# A fitted model's guesses for real and hypothetical materials

We ran ML-r²SCAN on the neutral Vac_Rh defect in AuPtRhHf in Pmmm, orthorhombic (rhodium-rich environment) and found that its Δμ_tot is 0.00 Bohr magnetons.

We ran ML-r²SCAN on a neutral Zn vacancy in ZnCu2 in Fd-3m (Zn-rich) and found that its Δμ_tot is 0.00 Bohr magnetons.

We ran ML-r²SCAN on the neutral Vac_Pa defect in Fe2PaY2 in C2/c, monoclinic (protactinium-rich environment) and found that its Δμ_tot is 0.49 Bohr magnetons.

When a neutral B vacancy in LaRu2Sr2B in P4/mmm (B-rich) is calculated with ML-r²SCAN, the Δμ_tot is 0.01 Bohr magnetons.

We ran ML-r²SCAN on the neutral Vac_Fe defect in Fe5USi3 in P4/mmm, tetragonal (iron-rich environment) and found that its Δμ_tot is -0.98 Bohr magnetons.

We ran ML-r²SCAN on the neutral Vac_Pt defect in SnPtCa in Pnma, orthorhombic (platinum-rich environment) and found that its Δμ_tot is 0.00 Bohr magnetons.

We ran ML-r²SCAN on the neutral Vac_N defect in La2O2CN2 in P-3m1, trigonal (nitrogen-rich environment) and found that its Δμ_tot is 1.07 Bohr magnetons.

When the neutral Vac_Al defect in AlNi9Si2 in P4/mmm, tetragonal (aluminum-rich environment) is calculated with ML-r²SCAN, the Δμ_tot is 1.31 Bohr magnetons.

We ran ML-r²SCAN on the neutral Vac_Sc defect in Pd2ScGe in Cmcm, orthorhombic (scandium-rich environment) and found that its Δμ_tot is 0.01 Bohr magnetons.

When the neutral Vac_Cu defect in Al3Cu2Zr2 in Cmcm, orthorhombic (copper-rich environment) is calculated with ML-r²SCAN, the Δμ_tot is 0.00 Bohr magnetons.

When the neutral Vac_O defect in In2BaO4 in Pnma, orthorhombic (oxygen-rich environment) is calculated with ML-r²SCAN, the Δμ_tot is 0.00 Bohr magnetons.

When the neutral Vac_Na defect in Ag36Na7Te22 in Fm-3m, cubic (sodium-rich environment) is calculated with ML-r2SCAN+rVV10, the Δμ_tot is 0.01 Bohr magnetons.

We ran ML-r²SCAN on the neutral Vac_Al defect in Al3LaO6 in C2/c, monoclinic (aluminum-rich environment) and found that its Δμ_tot is 1.04 Bohr magnetons.

When the neutral Vac_Co defect in CoMnSi in Pnma, orthorhombic (cobalt-rich environment) is calculated with ML-r²SCAN, the Δμ_tot is -1.27 Bohr magnetons.

When a neutral S vacancy in Li2Al2SeS3 in C2 (S-rich) is calculated with ML-r²SCAN, the Δμ_tot is 0.01 Bohr magnetons.

When the neutral Vac_O defect in Chinese blue (CuBaSi4O10) (oxygen-rich environment) is calculated with ML-r²SCAN, the Δμ_tot is -0.01 Bohr magnetons.